Estimates for ideal, clean interfaces

1. MgCO3(10−14)/Mg(0001) interface: ML-predicted r2SCAN+rVV10 (remark: this method failed a lab check: a work of adhesion's change between two substrates) work of separation 0.37 J/m²
2. ferroelectric orthorhombic ZrO2(110)/B(11-20) junction: ML-predicted r2SCAN+rVV10 work of separation 3.11 J/m²
3. La-ended La2SiO5(010)/Ru(0001) interface: ML-predicted r2SCAN+rVV10 (remark: this method failed a lab check: a work of adhesion's change between two substrates) work of separation 1.13 J/m²
4. P63/mmc Ti3AlC2(0001) on Pnma BaCl2(001): ML-predicted r2SCAN+rVV10 (remark: this method failed a lab check: work of separation) work of separation 0.94 J/m²